Estimated by a model fitted to DFT

Y2C(10-14) grown on Hf3AlN(001) by surrogate r2SCAN+rVV10 → ideal work of separation (W_sep) 2.02 J/m²
P213 RhSi(111) on F-43m BeS(111)B by surrogate r2SCAN+rVV10 (remark: this method failed a lab check: work of separation) → ideal work of separation (W_sep) 2.05 J/m²
Na(110) grown on Ba4Ta2O9(10-10) by surrogate r2SCAN+rVV10 (remark: this method failed a lab check: work of separation) → ideal work of separation (W_sep) 0.41 J/m²
Ir3Si4(100) grown on KF(100) by surrogate r2SCAN+rVV10 (remark: this method failed a lab check: work of separation) → ideal work of separation (W_sep) 0.56 J/m²
Nb5Te4(100) grown on LaZn(110) by surrogate r2SCAN+rVV10 → ideal work of separation (W_sep) 1.03 J/m²
Ti5Se4(100) grown on Cu2GeTe3(101) by surrogate r2SCAN+rVV10 → ideal work of separation (W_sep) 0.62 J/m²
P63/mmc Nd(0001) on R-3 YI3(0001) by surrogate r2SCAN+rVV10 (remark: this method failed a lab check: work of separation) → ideal work of separation (W_sep) 0.64 J/m²
Zr(0001) in contact with scheelite-structured BaWO4(101) by surrogate r2SCAN+rVV10 (remark: this method failed a lab check: a work of adhesion's change between two substrates) → separation work 1.01 J/m²